Crystal; Symmetry; System; Functional; Remark; Result
Al8Si3P4; R-3m; Si and P on each other's sites, charge: 0; ML-DFT (r2SCAN); -; E_f (close antisite pair) -0.01 eV
Ca3Cu8Zn; R3m; (11-20) surface; ML-DFT (r2SCAN); -; energy of hydrogen adsorption with the regularized-restored SCAN (r²SCAN) functional -0.64 eV
orthorhombic PaCrAl2O8; Amm2, no. 38; -; ML-r2SCAN+U; without LO-TO splitting; highest optical phonon frequency at Γ 833 1/cm
hexagonal Co2FeInCr2; P-6m2, no. 187; -; ML-DFT (r2SCAN); -; modulus of rigidity 58 GPa
tetragonal FeMg3S4; I-42m, no. 121; -; ML-DFT (r2SCAN); -; modulus of rigidity 20.3 GPa
amorphous Ho2O3 on GaN; -; -; ML-r2SCAN with hybrid band edges; "a learned potential made the glass; this method failed a lab check; 4f levels left out"; conduction band offset (Ho2O3 minus GaN) 1.23 eV
tetragonal Al5MnTi2; P4/mmm, no. 123; (111) slab; ML-DFT (PBEsol); -; specific surface energy 1.84 J m⁻²
Zr0.42Ta0.29Si0.22Ti0.07O2.145 glass; -; -; ML-r2SCAN+rVV10; a learned potential made the glass; formation energy E_f -3.27 eV atom⁻¹
Si5Ti70Zr25 glass; -; -; ML-DFT (r2SCAN); a learned potential made the glass; formation energy E_f 0.03 eV atom⁻¹
NbNi3 contact on GaN(000-1); -; -; ML-r2SCAN with HSE06 band edges; this method failed a lab check; n-SBH 1.03 eV
KI(100) [Fm-3m]/Tb2O2Te(103) [I4/mmm] stack; -; -; ML-r2SCAN+rVV10; this method failed a lab check; ideal work of separation (W_sep) 0.49 J m⁻²
orthorhombic RuFe2; Cmcm, no. 63; -; ML-DFT (r2SCAN); -; modulus of rigidity 103 GPa